Estimates, from a fitted model

Under ambient conditions, ScYbSi (I4/mmm) has an ML-estimated cell parameter c of 14.48 Å.